Q: What does ML-r²SCAN give for the (0001) face of trigonal ScTaCeC [P-3m1]?
A: The E_ads(O) from r2SCAN is -3.50 eV.

Q: What does ML-r2SCAN with HSE06 band edges give for TaSn2 on CdSe(000-1) (remark: this method failed a lab check)?
A: The electron injection barrier is 0.26 eV.

Task: estimate the ML-r2SCAN+rVV10 with HSE06 band edges result for rhombohedral KLuS2(0001)/trigonal CaZn2As2(0001).
Answer: barrier height for holes going from KLuS2 to CaZn2As2 0.58 eV

Task: estimate the ML-r2SCAN+rVV10 result for amorphous La0.78Si0.22Ox (remark: a learned potential made the glass).
Answer: formation energy relative to the pure elements -3.60 eV/atom